# Machine-learning estimates (not simulated directly)

CsTlCo (space group No. 8) | ML-r²SCAN | ⟨ε2^inter⟩ (800–2500 nm): 15
TiIn2Ga4PdRh8 (space group No. 38) | ML-r²SCAN | ⟨ε2^inter⟩ (800–2500 nm): 35
Sc6NiP2 (space group No. 189) | ML-r²SCAN | ⟨ε2^inter⟩ (800–2500 nm): 26
Hf2MnRu (space group No. 123) | ML-r²SCAN | ⟨ε2^inter⟩ (800–2500 nm): 31
TmMg3Sc2GaCu3 (space group Amm2) | ML-r²SCAN | ⟨ε2^inter⟩ (800–2500 nm): 41
Ti4Ru2RhBi2 (space group No. 139) | ML-r²SCAN | ⟨ε2^inter⟩ (800–2500 nm): 30
MgN2 (space group No. 139) | ML-r²SCAN | ⟨ε2^inter⟩ (800–2500 nm): 18
Ti2Pd9Bi (space group P4/mmm) | ML-r²SCAN | ⟨ε2^inter⟩ (800–2500 nm): 43
Y3Ni9Al3Si2 (space group No. 189) | ML-r²SCAN | ⟨ε2^inter⟩ (800–2500 nm): 37
Ca2Au4ZnSn3 (space group No. 115) | ML-r²SCAN | ⟨ε2^inter⟩ (800–2500 nm): 26
Hf3SiAl3 (space group C2/m) | ML-r²SCAN | ⟨ε2^inter⟩ (800–2500 nm): 33
Sc5Pd4Sb (space group No. 123) | ML-r²SCAN | ⟨ε2^inter⟩ (800–2500 nm): 29
Hf8Si7GePd8 (space group No. 156) | ML-r²SCAN | ⟨ε2^inter⟩ (800–2500 nm): 21
La2SiGe7Au2 (space group Immm) | ML-r²SCAN | ⟨ε2^inter⟩ (800–2500 nm): 46
Sr2Pt3SbGe2 (space group Immm) | ML-r²SCAN | ⟨ε2^inter⟩ (800–2500 nm): 28
IrPt4V (space group Cmmm) | ML-r²SCAN | ⟨ε2^inter⟩ (800–2500 nm): 77
Sr6NiZn5 (space group Cmmm) | ML-r²SCAN | ⟨ε2^inter⟩ (800–2500 nm): 26
La3Nd9Mg4Ga8 (space group No. 31) | ML-r²SCAN | ⟨ε2^inter⟩ (800–2500 nm): 37
Pa3ScTe4 (space group No. 65) | ML-r2SCAN+rVV10 | ⟨ε2^inter⟩ (800–2500 nm): 23
CaHf2Cr3Ge3P12 (space group No. 5) | ML-r²SCAN | ⟨ε2^inter⟩ (800–2500 nm): 12
YPdGaN (space group No. 2) | ML-r²SCAN | ⟨ε2^inter⟩ (800–2500 nm): 16
TiNiRu2 (space group No. 139) | ML-r²SCAN | ⟨ε2^inter⟩ (800–2500 nm): 67
Sc3TiCo8 (space group No. 160) | ML-r²SCAN | ⟨ε2^inter⟩ (800–2500 nm): 50
GaNi6Pt (space group No. 139) | ML-r²SCAN | ⟨ε2^inter⟩ (800–2500 nm): 50
Ba2Ga2Sn3 (space group No. 12) | ML-r²SCAN | ⟨ε2^inter⟩ (800–2500 nm): 27
ZrCu7Ga5 (space group Imm2) | ML-r²SCAN | ⟨ε2^inter⟩ (800–2500 nm): 47
VRuIrRh (space group No. 47) | ML-r²SCAN | ⟨ε2^inter⟩ (800–2500 nm): 60
Ca2Zn2In2IrPt (space group No. 115) | ML-r²SCAN | ⟨ε2^inter⟩ (800–2500 nm): 36
Mg3In2Fe3Cu3Rh3 (space group P4mm) | ML-r²SCAN | ⟨ε2^inter⟩ (800–2500 nm): 39
Pt5AuAs (space group No. 123) | ML-r²SCAN | ⟨ε2^inter⟩ (800–2500 nm): 44
Pd4CuAl (space group No. 65) | ML-r²SCAN | ⟨ε2^inter⟩ (800–2500 nm): 33
Sc3Ni2Ir7 (space group R-3m) | ML-r²SCAN | ⟨ε2^inter⟩ (800–2500 nm): 66